Surrogate-model predictions

Compound, Method, Remark, Result
Cu(111) on Ti3AlN(111), ML-estimated r2SCAN+rVV10, -, work of interfacial separation 3.65 J m⁻²
Ag(111) on BaAgP(0001), ML-estimated r2SCAN+rVV10, this method failed a lab check: work of separation, work of interfacial separation 0.72 J m⁻²
Cu3Sn(001) on TiSb2(101), ML-estimated r2SCAN+rVV10, -, work of interfacial separation 1.41 J m⁻²
α-W(110) on Sr2Si(100), ML-estimated r2SCAN+rVV10, this method failed a lab check: work of separation, work of interfacial separation 1.21 J m⁻²
CuAu3(100) on Ca2PI(10-14), ML-estimated r2SCAN+rVV10, this method failed a lab check: work of separation, work of interfacial separation 1.29 J m⁻²
Ru(10-11) on CrB4(001), ML-estimated r2SCAN+rVV10, -, work of interfacial separation 5.25 J m⁻²
ThNi2(0001) on SrMg2N2(10-11), ML-estimated r2SCAN+rVV10, this method failed a lab check: work of separation, work of interfacial separation 1.9 J m⁻²
Pd2Si(11-21) on ZnF2(101), ML-estimated r2SCAN+rVV10, this method failed a lab check: work of separation, work of interfacial separation 0.92 J m⁻²
SrZn2P2(0001) on AgCuS(100), ML-estimated r2SCAN+rVV10, -, work of interfacial separation 0.83 J m⁻²
Fm-3m Au(110) on I41md TaP(101), ML-estimated r2SCAN+rVV10, -, work of interfacial separation 2.67 J m⁻²
TiAl(001) on TbAs(100), ML-estimated r2SCAN+rVV10, -, work of interfacial separation 3.03 J m⁻²
Hf3Te2(001) on NiSi(001), ML-estimated r2SCAN+rVV10, -, work of interfacial separation 0.77 J m⁻²
TaAs(001) on Cu15Si4(100), ML-estimated r2SCAN+rVV10, -, work of interfacial separation 4.15 J m⁻²
PdS(110) on YPtSb(110), ML-estimated r2SCAN+rVV10, -, work of interfacial separation 1.75 J m⁻²
PtSn2(111) on Cu2S(102), ML-estimated r2SCAN+rVV10, this method failed a lab check: work of separation, work of interfacial separation 0.93 J m⁻²
NiSi2(111) on Pt2Si(100), ML-estimated r2SCAN+rVV10, -, work of interfacial separation 2.72 J m⁻²
interface between Cd(0001) and Ca-terminated CaZrO3(010), ML-estimated r2SCAN+rVV10, this method failed a lab check: a work of adhesion's change between two substrates, work of separation (WoS) 0.71 J m⁻²
TiSi2(021) [Cmcm] on Hf5Si3(10-10), ML-estimated r2SCAN+rVV10, -, work of interfacial separation 3.64 J m⁻²
FeRh(110) on ZnAs(100), ML-estimated r2SCAN+rVV10, this method failed a lab check: work of separation, work of interfacial separation 1.9 J m⁻²
LiGa(111) on HfSe3(001), ML-estimated r2SCAN+rVV10, this method failed a lab check: work of separation, work of interfacial separation 0.89 J m⁻²
Fm-3m Ag(111) on Pm-3m YB6(111), ML-estimated r2SCAN+rVV10, -, work of interfacial separation 1.64 J m⁻²
BaS3(001) on Sc2Te3(001), ML-estimated r2SCAN+rVV10, -, work of interfacial separation 0.49 J m⁻²
AlN(11-20) on SnS(100), ML-estimated r2SCAN+rVV10, -, work of interfacial separation 0.59 J m⁻²
rhombohedral Ga2O3(10-11) on CuGaO2(11-20), ML-estimated r2SCAN+rVV10, -, work of interfacial separation 1.78 J m⁻²